Predictions of a model fitted to DFT (not calculations):

Co2AlB2 (C2/m), (011) surface
functional: an ML model of the study of adsorption in HSE06 (starting from r2SCAN's structures)
HSE06 adsorption energy of OH: -1.06 eV

single-layer α-In<sub>2</sub>Se<sub>3</sub> (octahedral In down) in contact with ZrC(100)
functional: ML-r2SCAN+rVV10
work of separation without relaxation: 0.70 J/m²

NbB<sub>2</sub>/InAlAs<sub>2</sub>(001)
functional: ML-DFT-r2SCAN
specific interfacial energy: 1.38 J/m²

amorphous SiO2/HfO2 with an oxide layer of 75% Lu and 25% Na
functional: ML-DFT-r2SCAN
remark: a learned potential made the glass; this method failed a lab check; the HfO2 is largely crystalline
ΔV<sub>T</sub>: -0.691 V

tetragonal CoN<sub>2</sub>OSr<sub>3</sub> (P4/mmm)
functional: ML-r2SCAN+U
average linear thermal expansion coefficient at 300 K: 12.3 ×10⁻⁶ K⁻¹

triclinic Br<sub>12</sub>Li<sub>2</sub>Na<sub>2</sub>SeTe (P-1)
functional: ML-r2SCAN+rVV10
predicted energy gap: 2.17 eV

trigonal BiO<sub>6</sub>PPb (P312)
functional: ML-DFT-r2SCAN
effective mass of electrons: 0.48 m_e

rhombohedral AgAsO<sub>2</sub> (R-3m), (01-12)-oriented surface
functional: ML-r2SCAN+rVV10
ionisation energy: 5.06 eV